According to ML-r2SCAN meta-GGA, monoclinic TmScSi₄Rh₂ (space group #9) has a reflectance (dip in reflectance) of 45.2 %.